Estimates, from a fitted model

# ML-estimated enthalpy of formation [eV/at.]; ML-estimated hardness [gigapascals]; ML-estimated polycrystalline Young's modulus [GPa]
intermetallic GdAl, -0.48 3.22 95
KAg₉Te₅ (potassium silver telluride), -0.23 0.56 31.8
Mo0.66Pt1.34, -0.28 3.84 369
intermetallic CoNi₂, -0.03 1.25 221
Er₄Hg₂O₇Se₂Te, -2.5 4.30 98
BiClMoO₃, -1.6 3.46 77
Rb₃TbF₆ (rubidium terbium fluoride), -3.5 1.24 36.9
Li15.82Ni0.6Si4, -0.24 2.67 55
Er₂S₇Si₂, -1.5 3.27 67
intermetallic MnFe₂, -0.02 5.2 210
intermetallic Al₄Cr, -0.14 4.77 180
LiSn₂N₃ (lithium tin nitride) (Cmc2₁, orthorhombic), -0.24 8.3 156
Ge₂S₇Sm₂, -1.3 3.09 61
Zr₀.₉₇S₁.₆Se₀.₄, -1.7 2.36 63
S₂H₅C₄N₇, 0.21 0.94 13.6
Ho₂O₆Te, -2.9 6.3 172
DyO₂ (dysprosium oxide), -3.4 7.7 190
Zn₀.₈Be₀.₂Se (zinc beryllium selenide), -0.9 2.21 84
Cd5Cl2Te4 (Ibam), -0.68 0.94 32.8
F₂SSb₂Se, -1.2 1.16 33.9
Al₂Ba₆Ca₉GeO₂₀, -3.2 6.6 131
Sr6Pd23, -0.39 2.59 121
La0.84Gd0.16H3, -0.61 4.59 102
In₂PtSe₄ (indium platinum selenide), -0.55 1.84 43.0